- Au1 N1 Sr3 (Pm-3m): ML-HSE06 estimated energy gap 0.00 eV
- Al1 Co2 N1 (P6<sub>3</sub>/mmc), (10-10)-oriented surface: ML-PBEsol work function 4.66 eV